ML estimates for real and hypothetical materials (not calculations).

| compound | space group | theory | ε_inf |
|---|---|---|---|
| HgCdO2 | Pnma | ML-HSE06 | 4.81 |
| KYbBr3 | Pnma | ML-r²SCAN and r²SCAN+rVV10 | 3.35 |